Predictions of a model fitted to DFT for possibly hypothetical materials (not calculations):

formula; symmetry; case; functional; remark; result
rhombohedral Sb2 Se1 Te2; R3̄m; -; ML-r2SCAN+rVV10; -; estimated band-gap energy 0.23 eV
HgCo2(AsO4)2; R-3; neutral O vacancy, O-rich; ML-r2SCAN+U; -; defect formation energy 2.16 eV
Ge3I4Br2; Fdd2; -; ML-r2SCAN; -; incompressibility 9.2 GPa
orthorhombic Bi1 Sn2 Sr2(010) surface; Cmmm; -; ML-RPBE; -; ΔE_H (RPBE) 0.19 eV
monolayer HfS2 on Cu(111); -; -; ML-r2SCAN+rVV10; -; work of separation without relaxation 0.96 J/m2
rhombohedral Ba3 Rh7 Sb10 Sr3; R3̄m; -; ML-r2SCAN+rVV10; -; estimated band-gap energy 0.00 eV
rhombohedral F6 Na1 V1(101̄1) surface; R3̄; from the bulk band edges; ML-HSE06; -; E_vac − E_VBM 11.48 eV
amorphous Ge14In11S75; -; -; ML-r2SCAN; a learned potential made the glass; dielectric constant κ (static) 8.3
hexagonal As2 Hf6 Mn1; P6̄2m; -; ML-r2SCAN; -; shear modulus 74 GPa
β-AlGaO₃/β-Ga₁.₂₅Al₀.₇₅O₃ heterostructure, coherently strained to (2̄01)-oriented β-In₂O₃; -; -; an ML model of a dielectric-dependent hybrid with spin–orbit coupling; this method failed a lab check; ΔE_c (second layer relative to the first layer) -0.22 eV
monoclinic In1 Ir4 Zr1; Cm; -; ML-r2SCAN; -; formation energy per atom -0.50 eV/atom
monoclinic Ba2 Hf1 S4; P2₁/m; -; ML-r2SCAN and r2SCAN+rVV10; -; low-frequency dielectric constant 10.8